Estimated by a model fitted to DFT

[ML-r²SCAN+rVV10] cubic BaMoO₃(100)/t-ZrO₂(100) (remark: this method failed a lab check: work of separation): work of separation = 1.8 J/m²
[ML-r²SCAN+rVV10] Fm-3m CaO(100) on P2/c MgWO4(110): work of separation = 0.8 J/m²
[ML-r²SCAN+rVV10] orthorhombic Y₃Ge₅(010)/monoclinic ScNbO₄(010) (remark: this method failed a lab check: work of separation): work of separation = 1.2 J/m²
[ML-r²SCAN+rVV10] cubic TiW(110) [bcc (110)]/hcp Er(101̄1): work of separation = 3.2 J/m²
[ML-r²SCAN+rVV10] fcc Cu(100)/hexagonal CuS(0001): work of separation = 1.9 J/m²
[ML-r²SCAN+rVV10] antifluorite Rh₂P(110)/SiC(110) (F4̄3m) (remark: this method failed a lab check: work of separation): work of separation = 2.7 J/m²
[ML-r²SCAN+rVV10] monoclinic CoGe(100)/orthorhombic TiSi(110): work of separation = 3.4 J/m²
[ML-r²SCAN+rVV10] cubic La(100)/spinel MgSc₂S₄(100) (remark: this method failed a lab check: work of separation): work of separation = 2.1 J/m²